These calculated values have been blurred a little, so none is exact

GeO2 in P42/mnm, F_O bound to a nearest-neighbour O vacancy, q = +1, rutile | approximate r2SCAN | diffusion barrier (in all three dimensions): 3.88 eV